Formula	Space group	Case	Method	Remark	Result
Cr$_2$Ni$_2$Sr$_3$N$_3$	I4/mmm	(110) face	ML-r2SCAN	-	surface energy σ 0.98 J/m2
I4/mmm Gd2BiO2(101) on Pbam Ca2SnO4(101)	-	-	ML-r2SCAN+rVV10 with HSE06 band edges	this method failed a lab check; 4f levels left out	n-type barrier height 0.76 eV
HfO2	P21/c	interstitial Al	an ML model of the study of a defect (r2SCAN, against HSE06's band edges)	further charges may be stable	defect formation energy at mid-gap under the most favorable growth conditions -0.13 eV
HgLiAsSe$_4$	I$\bar{4}$	(100) face	ML-r2SCAN	-	E$_{vac}$ − E$_{VBM}$ 5.90 eV
SnBe$_2$O$_4$	P4$_1$22	N incorporated on the O sublattice	ML-HSE06	further charges may be stable	transition level ε(+1/0) measured from the VBM 1.10 eV
GaAg$_8$	I$\bar{4}$2d	-	ML-PBEsol + SOC	-	room-temperature resistivity 5.8 μΩ-cm
Ge$_{40}$Ga$_{21}$Te$_{27}$Se$_{12}$ glass	-	-	ML-r2SCAN+D3	a learned potential made the glass	ΔE$_{form}$ -0.13 eV atom⁻¹
cubic CdS(100) contacted by tetragonal Ti$_5$Si$_4$(001)	-	-	ML-r2SCAN+rVV10 with HSE06 band edges	this method failed a lab check	n-type barrier height 0.36 eV